* Ir$_{3}$W/HfSiO$_{4}$ stack: ML-r2SCAN meta-GGA (remark: a learned potential made the glass; this method failed a lab check) WF_eff 4.9 eV
* PtZn/Al$_{2}$O$_{3}$ stack: ML-r2SCAN meta-GGA (remark: a learned potential made the glass; this method failed a lab check) WF_eff 4.3 eV
* largely disordered Hf3Ba on amorphous SiO2: ML-r2SCAN meta-GGA (remark: a learned potential made the glass; this method failed a lab check) WF_eff 2.8 eV
* crystalline PtN/Al$_{2}$O$_{3}$ stack: ML-r2SCAN meta-GGA (remark: a learned potential made the glass; this method failed a lab check) WF_eff 4.9 eV
* Au3Ti on amorphous Al2O3: ML-r2SCAN meta-GGA (remark: a learned potential made the glass; this method failed a lab check) WF_eff 4.3 eV
* crystalline Hf$_{3}$NbC$_{4}$/Al$_{2}$O$_{3}$ stack: ML-r2SCAN meta-GGA (remark: a learned potential made the glass; this method failed a lab check) WF_eff 4.1 eV
* ReSi/ZrO$_{2}$ stack, interfacial oxygen 7 nm⁻²: ML-r2SCAN meta-GGA (remark: a learned potential made the glass; this method failed a lab check) WF_eff 4.2 eV
* crystalline TaW/ZrO$_{2}$ stack, interfacial oxygen 7 nm⁻²: ML-r2SCAN meta-GGA (remark: a learned potential made the glass; this method failed a lab check) WF_eff 4.0 eV
* BaTi/ZrO$_{2}$ stack: ML-r2SCAN meta-GGA (remark: a learned potential made the glass; this method failed a lab check) WF_eff 3.6 eV
* WNi/SiO$_{2}$ stack: ML-r2SCAN meta-GGA (remark: a learned potential made the glass; this method failed a lab check) WF_eff 4.3 eV
* Mo$_{3}$Ti/ZrO$_{2}$ stack: ML-r2SCAN meta-GGA (remark: a learned potential made the glass; this method failed a lab check) WF_eff 4.0 eV
* BiTi on amorphous ZrO2: ML-r2SCAN meta-GGA (remark: a learned potential made the glass; this method failed a lab check) WF_eff 3.8 eV
* MnSi/Al$_{2}$O$_{3}$ stack: ML-r2SCAN meta-GGA (remark: a learned potential made the glass; this method failed a lab check) WF_eff 4.3 eV
* crystalline ZrC/ZrO$_{2}$ stack: ML-r2SCAN meta-GGA (remark: a learned potential made the glass; this method failed a lab check) WF_eff 4.4 eV
* BiRe/HfO$_{2}$ stack: ML-r2SCAN meta-GGA (remark: a learned potential made the glass; this method failed a lab check) WF_eff 4.3 eV
* Ba3Ni on amorphous HfO2: ML-r2SCAN meta-GGA (remark: a learned potential made the glass; this method failed a lab check) WF_eff 3.2 eV
* BaGa/Al$_{2}$O$_{3}$ stack: ML-r2SCAN meta-GGA (remark: a learned potential made the glass; this method failed a lab check) WF_eff 3.2 eV
* PtLa/HfO$_{2}$ stack: ML-r2SCAN meta-GGA (remark: a learned potential made the glass; this method failed a lab check) WF_eff 3.4 eV
* AuRu on amorphous Al2O3: ML-r2SCAN meta-GGA (remark: a learned potential made the glass; this method failed a lab check) WF_eff 4.8 eV
* Hf$_{3}$Ta/HfSiO$_{4}$ stack, interfacial oxygen 4.5 nm⁻²: ML-r2SCAN meta-GGA (remark: a learned potential made the glass; this method failed a lab check) WF_eff 3.9 eV
* crystalline Ir3Hf on amorphous HfSiO4 with 4.5 O/nm² between them: ML-r2SCAN meta-GGA (remark: a learned potential made the glass; this method failed a lab check) WF_eff 5.1 eV
* crystalline Al$_{3}$MoN$_{4}$/ZrO$_{2}$ stack: ML-r2SCAN meta-GGA (remark: a learned potential made the glass; this method failed a lab check) WF_eff 3.6 eV
* ReZr/Al$_{2}$O$_{3}$ stack, interfacial oxygen 2 nm⁻²: ML-r2SCAN meta-GGA (remark: a learned potential made the glass; this method failed a lab check) WF_eff 3.7 eV
* Nb$_{3}$Si/HfO$_{2}$ stack, interfacial oxygen 7 nm⁻²: ML-r2SCAN meta-GGA (remark: a learned potential made the glass; this method failed a lab check) WF_eff 4.2 eV
* crystalline Pt$_{3}$W/ZrO$_{2}$ stack: ML-r2SCAN meta-GGA (remark: a learned potential made the glass; this method failed a lab check) WF_eff 4.7 eV
* crystalline Mo$_{3}$NbC$_{4}$/HfO$_{2}$ stack, interfacial oxygen 4.5 nm⁻²: ML-r2SCAN meta-GGA (remark: a learned potential made the glass; this method failed a lab check) WF_eff 4.3 eV
* CaNb/Al$_{2}$O$_{3}$ stack: ML-r2SCAN meta-GGA (remark: a learned potential made the glass; this method failed a lab check) WF_eff 3.3 eV
* Cu3Co on amorphous SiO2: ML-r2SCAN meta-GGA (remark: a learned potential made the glass; this method failed a lab check) WF_eff 4.1 eV
* crystalline Zr$_{3}$Ti/ZrO$_{2}$ stack, interfacial oxygen 4.5 nm⁻²: ML-r2SCAN meta-GGA (remark: a learned potential made the glass; this method failed a lab check) WF_eff 3.5 eV
* PtSi/HfO$_{2}$ stack, interfacial oxygen 2 nm⁻²: ML-r2SCAN meta-GGA (remark: a learned potential made the glass; this method failed a lab check) WF_eff 4.3 eV
* Ni$_{3}$Tc/Al$_{2}$O$_{3}$ stack: ML-r2SCAN meta-GGA (remark: a learned potential made the glass; this method failed a lab check) WF_eff 4.4 eV
* crystalline MoW/ZrO$_{2}$ stack, interfacial oxygen 7 nm⁻²: ML-r2SCAN meta-GGA (remark: a learned potential made the glass; this method failed a lab check) WF_eff 4.3 eV